Please note that all values here are machine-learned estimates of the indicated method's results, not actual calculations or measurements. Some random noise has been added.

If ML-HSE06 is used for the tin–nitrogen complex (Sn<sub>Al</sub>–N<sub>O</sub>) in alpha-aluminum(III) oxide, the resulting binding energy (positive if they attract) (between neutral defects) is 5.9 eV.
Checked the ML-HSE06 binding energy (positive if they attract) (between neutral defects) for the Hᵢ–Taᵢ center in rutile titanium dioxide (P4₂/mnm) and got -0.5 eV.
Note that the ML-HSE06 association energy (energy released on pairing) for neutral defects for a nearest-neighbor Se_As–Ru_Ga pair in CuAu-I ordered In0.5Ga0.5As (P-4m2, alloy in an ordered configuration) is about 0.6 eV.
What does ML-HSE06 give for the binding energy of the complex (> 0 is attractive) for neutral pair from neutral constituents of the (Ag(In) + H(P)) complex in zinc-blende indium phosphide? 1.18 eV.
For the binding energy (neutral pair from neutral constituents, energy released on pairing) for Cd_Be-W_Be in wurtzite beryllium monoxide (P6_3mc, hexagonal), the ML-HSE06 value is 0.97 eV.
ML-HSE06 | C replacing O complexed with Na replacing La in rhombohedral LaAlO3 | binding energy Eb (> 0 is attractive) for neutral pair from neutral constituents | about 0.14 eV
Within the ML-HSE06 approximation, the binding energy (positive if they attract) (between neutral defects) for As_Si–v_Hf in hafnon (hafnium silicate) takes the value 5.6 eV.
For the association energy (neutral defects, isolated defects minus complex) for a nickel–antimony defect pair (Ni$_\text{i}$–Sb$_\text{Se}$) in 2H-WSe$_2$, the ML-HSE06 value is about 1.50 eV.
The value we adopt for the ML-HSE06 E_bind (energy cost of separating the pair) for neutral pair from neutral constituents of the tellurium-arsenic pair (Te_O–As_O) in hafnon (hafnium(IV) silicate) is 0.9 eV.
[ML-HSE06] The binding energy (positive if they attract) (between neutral defects) for the (Sn$_{Hf}$ + Al$_{i}$) complex in o-HfO$_{2}$ (Pca2$_{1}$) is about 1.2 eV.
ML-HSE06 predicts the binding energy (positive if they attract) (between neutral defects) for the (Y_Zn + Ba_Zn) complex in B4 zinc monoxide to be 0.39 eV.
Modelling a Ru interstitial defect next to a H substitutional on P in ZB indium phosphide with ML-HSE06, one finds that the pair binding energy (neutral defects, energy cost of separating the pair) is 2.5 eV.
With exchange and correlation described by ML-HSE06, the defect-pair binding energy (all species neutral, positive for attraction) for the platinum adatom next to an adsorbed chlorine atom in single-layer MoTe₂ is about 2.3 eV.
For a Cl interstitial defect next to a N-for-O substitution in ceria (CeO2) (Fm-3m), the ML-HSE06 association energy (positive if bound) for neutral pair from neutral constituents is about 0.4 eV.
The short answer is that the ML-HSE06 neutral binding energy (referenced to the two isolated neutral defects, positive if pairing is favoured) for an empty Mo lattice site and one titanium atom adsorbed on the sheet side by side in single-layer MoS₂ is about 7.0 eV.
The predicted association energy for neutral pair from neutral constituents (energy released on pairing) for titanium in an interstitial position neighboring ruthenium in an interstitial position in ZnTe, using ML-HSE06, is about 2.6 eV.
When the vacancy-lithium pair (V_Y–Li_i) in C-type yttrium sesquioxide is treated with ML-HSE06, the pair binding energy (energy released on pairing) for neutral pair from neutral constituents is about 6.0 eV.
